Surrogate-model predictions

formula; method; remark; work of separation [J/m²]
P63/mmc Cr2AlC(0001) on Pbcm PbO(100); ML-predicted r2SCAN+rVV10; this method failed a lab check: work of separation; 1.1
cubic ScB₁₂ (110) on a rhombohedral ZnTiO₃ (101̄4) substrate; ML-predicted r2SCAN+rVV10; this method failed a lab check: work of separation; 2.7